# Values estimated by a neural network for materials that may not exist

With ML-r2SCAN shifted to the HSE06 gap, we obtain for SiZr2Ni4Sb4 (I-42m) a refractive index at 589 nm for light polarized along c of 4.9.

With ML-r2SCAN shifted to the HSE06 gap, we obtain for SrAs₂O₆ (P3̄1m) a refractive index at 589 nm for light polarized along c of 1.8.

Calculations on MoVO₃ (R3̄) with ML-r2SCAN+U shifted to the HSE06 gap yield a refractive index at 589 nm for light polarized along c of 2.9.

With ML-r2SCAN+rVV10 shifted to the HSE06 gap, we obtain for Cs₃K₁₀Na₂Li₅O₁₀ (Pnnm) a refractive index at 589 nm for light polarized along c of 1.8.

With ML-r2SCAN shifted to the HSE06 gap, we obtain for Cs2HfAs2 (P-3m1) a refractive index at 589 nm for light polarized along c of 3.1.

Calculations on ZnHCl (Cmc2₁) with ML-r2SCAN+rVV10 shifted to the HSE06 gap yield a refractive index at 589 nm for light polarized along c of 1.8.

Calculations on NH₄TlGe₂Cl₆ (P2₁) with ML-r2SCAN+rVV10 shifted to the HSE06 gap yield a refractive index at 589 nm for light polarized along c of 1.9.

With ML-r2SCAN+rVV10 shifted to the HSE06 gap, we obtain for C₁₅H₁₄O₂ (Fdd2) a refractive index at 589 nm for light polarized along c of 1.8.

Calculations on Ag₂AlBO₄ (Pca2₁) with ML-r2SCAN shifted to the HSE06 gap yield a refractive index at 589 nm for light polarized along c of 2.0.

With ML-r2SCAN shifted to the HSE06 gap, we obtain for Nd(SH)₃ (P6₃/m) a refractive index at 589 nm for light polarized along c of 2.2.

With ML-r2SCAN shifted to the HSE06 gap, we obtain for Dy₂OSeF₂ (C2/c) a refractive index at 589 nm for light polarized along c of 2.2.

With ML-r2SCAN+rVV10 shifted to the HSE06 gap, we obtain for CuGa3As2Te2 (P-4m2) a refractive index at 589 nm for light polarized along c of 3.9.